To the reader: each result here is what a machine-learned model estimates the named functional would give, not a calculation or measurement. Some random noise has been added.

Note on Zn at a site normally held by Si at the interface of amorphous La0.6Sc0.4O1.5 on SiGe(001) (remark: an idealized interface; a learned potential made the glass): interface segregation energy (lowest-energy interface site minus semiconductor bulk site) with estimated r2SCAN is about -0.19 eV.
Question: For the complex formed when Pt at an interstitial site joins a cluster of one Zn substituted next to a vacancy in Si (Fd-3m) (remark: all defects neutral), what is the interstitial trapping energy in estimated HSE06? Answer: 4.7 eV.
Estimated HSE06 pair binding strength (energy by which the neutral pair lies below its separate neutral constituents) for the Au_i defect as a nearest neighbour of the Sr_Ga substitutional defect in zinc-blende GaSb: 1.98 eV.
The estimated r2SCAN+rVV10 value of the relaxed work of separation for a film of Ag(001) on Ga2O3(100) (β-gallia structure) with an amount of Ti equivalent to 3/4 ML at the interface (remark: this method failed a lab check: a work of adhesion's change between two substrates) is 1.7 J/m2.
With exchange and correlation described by estimated r2SCAN+rVV10, the separation energy per unit area (after relaxation, impurity kept on the side that minimizes the energy) for the Cr(110)/MnP-type NiGe(210) interface after the addition of Cl at a dose of 4.0e14 cm^-2 (remark: this method has passed no lab check, and failed one on pairs that react) is about 1.5 J/m2.
For an interface holding B at 11.2 atoms per nm² between Cr(110) and Sn-ended 211 MAX-type Zr2SnC(0001) (remark: this method has passed no lab check, and failed one on pairs that react), the estimated r2SCAN+rVV10 separation energy per unit area (after relaxation, impurity kept on the side that minimizes the energy) is 1.97 J/m².
Method: estimated r2SCAN; property: bulk-to-interface transfer energy (dopant energy at the best interface site minus that in the semiconductor); structure: O at an interstitial site at the interface of amorphous TiO2 on Si(001) (remark: an idealized interface; a learned potential made the glass); value: about -1.2 eV.
Modelling the Ni5Ga3/Si(001) heterointerface hosting an extra Mo atom between lattice sites (remark: an idealized interface) with estimated r2SCAN, one finds that the interfacial dopant segregation energy is -2.8 eV.
For an interstitial Co atom as a nearest neighbour of an extra Pt atom between lattice sites in SiGe, ordered as zinc blende (the real alloy is random), we find the estimated HSE06 defect-pair binding energy (all species neutral, positive for attraction) to be 0.9 eV.
We consider the Ag_Ge substitutional defect and H occupying one Ge site side by side in SiGe (F-43m), for which the estimated HSE06 binding energy (cost of moving the two defects far apart, all species neutral) is 1.3 eV.
With the estimated HSE06 functional, the neutral-state binding energy for monolayer MoS2 containing a vacancy left by a missing Mo atom and a single In atom replacing Mo as nearest neighbours works out to 0.67 eV.
